These calculated values have been blurred a little, so none is exact.

For reference, the approximate r2SCAN pair binding energy for C_S⁰ + O_S⁰ ⇌ (C_S–O_S)⁰ (positive = bound) for the C–O complex (CS–OS) in 2H-WS2 (P63/mmc, hexagonal) (remark: C_S–O_S(0) has its parts in two layers) is about -0.22 eV.
Property: pair binding energy for F_O⁺ + Si_Ge⁰ ⇌ (F_O–Si_Ge)⁺ (positive = bound); system: F on O's site next to Si on Ge's site in alpha-quartz GeO2 (P3121); approximate r2SCAN value: about 0.5 eV.
The table lists the approximate r2SCAN pair binding energy for Sn_Si⁰ + Na_i⁺ ⇌ (Sn_Si–Na_i)⁺ (positive = bound) for the Sn–Na complex (Sn_Si–Na_i) in low quartz (SiO2) as -0.10 eV.
Approximate HSE06 | Nb on W's site next to a vacancy of W in 2H-WS2 (P63/mmc) (remark: Nb_W–v_W(-3) may not be converged; v_W(-3) may not be converged) | pair binding energy for Fermi level at the conduction band minimum (positive = bound) | about -0.69 eV
Checked the approximate r2SCAN pair binding energy for Ga_Sn⁻ + H_i⁺ ⇌ (Ga_Sn–H_i)⁰ (positive = bound) for the Ga–H complex (Ga_Sn–H_i) in rutile SnO2 (P42/mnm, tetragonal) and got about 0.7 eV.
Approximate HSE06 predicts the pair binding energy for Fermi level at the conduction band minimum (positive = bound) for the Sn–Sn complex (SnGa–SnGa) in monoclinic Ga2O3 to be about -0.42 eV.
Estimated pair binding energy for F_O⁺ + V_O⁻ ⇌ (F_O–V_O)⁰ (positive = bound) for the F–vacancy complex (FO–VO) in monoclinic HfO2 (P21/c, monoclinic) (approximate PBE0): about 0.5 eV.
The approximate r2SCAN functional places the pair binding energy for Pt_Si⁰ + Na_i⁺ ⇌ (Pt_Si–Na_i)⁺ (positive = bound) for Pt on Si's site next to interstitial Na in diamond cubic Si (Fd-3m) at 0.1 eV.
Result for the Ge–K complex (Ge_Si–K_i) in α-quartz SiO2, approximate r2SCAN level, pair binding energy for Ge_Si⁰ + K_i⁺ ⇌ (Ge_Si–K_i)⁺ (positive = bound): 0.33 eV.
For B on Si's site next to P on Ge's site in zinc-blende SiGe (F-43m, an ordered alloy) (remark: B_Si–P_Ge(0) can rearrange into a lower defect; B_Si(-1) can rearrange into a lower defect), we find the approximate HSE06 pair binding energy for Fermi level in the middle of the gap (positive = bound) to be 0.42 eV.
Question: For the Si–O complex (Si_Hf–O_i) in ZrHfO4 (Pc, monoclinic, ordered mixed crystal) (remark: the host may rearrange around O_i(+2)), what is the pair binding energy for Si_Hf⁰ + O_i²⁺ ⇌ (Si_Hf–O_i)²⁺ (positive = bound) in approximate r2SCAN? Answer: about 1.32 eV.
The value we adopt for the approximate r2SCAN pair binding energy for Zr_La⁻ + V_La³⁻ ⇌ (Zr_La–V_La)⁴⁻ (positive = bound) of the Zr–vacancy complex (ZrLa–VLa) in hexagonal La2O3 (P-3m1, trigonal) (remark: the host may rearrange around Zr_La–v_La(-4); Zr_La–v_La(-4) may not be converged) is about 0.01 eV.
If approximate HSE06 is used for the Cu–Ga complex (CuGa–GaAs) in ZB GaAs (remark: Cu_Ga–Ga_As can rearrange into a lower defect), the resulting pair binding energy for Fermi level at the conduction band minimum (positive = bound) is about -0.14 eV.
Q: What is the approximate HSE06 pair binding energy for Ca_Zr⁰ + Ga_Zr⁺ ⇌ (Ca_Zr–Ga_Zr)⁺ (positive = bound) for the Ca–Ga complex (CaZr–GaZr) in monoclinic ZrO2 (remark: the host may rearrange around Ca_Zr–Ga_Zr(+1); a lower state of Ca_Zr–Ga_Zr(+1) may be missing; the host may rearrange around Ca_Zr(0); the host may rearrange around Ga_Zr(+1))? A: 1.65 eV.
The approximate HSE06 prediction for the pair binding energy for Fermi level at the host's own trapped hole's level (positive = bound) of the Ga–Zr complex (GaIn–ZrIn) in bixbyite In2O3 (Ia-3, cubic) is 0.1 eV.
Here the pair binding energy for Pt_Si⁰ + H_i⁺ ⇌ (Pt_Si–H_i)⁺ (positive = bound) for the Pt–H complex (Pt_Si–H_i) in diamond cubic Si (Fd-3m, cubic) is given by approximate r2SCAN as about 1.36 eV.
With approximate r2SCAN, the pair binding energy for Ba_Hf²⁻ + Cu_i²⁺ ⇌ (Ba_Hf–Cu_i)⁰ (positive = bound) for the Ba–Cu complex (Ba_Hf–Cu_i) in monoclinic HfO2 (P21/c, monoclinic) is 1.50 eV.
The approximate HSE06 data give the pair binding energy for La_Zr⁻ + La_Zr⁻ ⇌ (La_Zr–La_Zr)²⁻ (positive = bound) for the La–La complex (LaZr–LaZr) in monoclinic ZrO2 as -0.21 eV.
